This document contains no calculations or measurements, only machine-learned estimates of what each named method would give. Some random noise has been added.

[ML-predicted r2SCAN] The impurity-modified work of separation for Pt(111) in contact with corundum-type Al2O3(11-20) across an interface containing 5.6 atoms/nm² of C (remark: not checked against measurements) is about 0.9 J/m².
Entry for the Tl(0001)/KBr(001) (rock salt structure) junction incorporating Mg at a dose of 8.6e14 cm^-2 (remark: this method failed a lab check: a work of adhesion's change between two substrates): ML-predicted r2SCAN+rVV10 impurity-modified work of separation = 0.2 J/m².
Density functional theory with ML-predicted r2SCAN puts the work of separation after relaxation for the interface between Tl(0001) and W2C(111) (ζ-Fe2N structure) containing 1.21 ML of H (remark: not checked against measurements) at 0.7 J/m2.
Within ML-predicted r2SCAN+rVV10, the relaxed interfacial work of separation for a film of Ag(111) on SnO2(100) (rutile structure) with 11.9 B atoms per square nanometre at the interface (remark: this method failed a lab check: a work of adhesion's change between two substrates) comes to 1.3 J/m².
Question: For Re(0001) in contact with TiC(110) (rock salt structure) across an interface containing 12.9 Mg atoms per square nanometre (remark: not checked against measurements), what is the interfacial work of separation (both surfaces relaxed, impurity retained by the one that binds it more strongly) in ML-predicted r2SCAN? Answer: about 2.26 J/m².
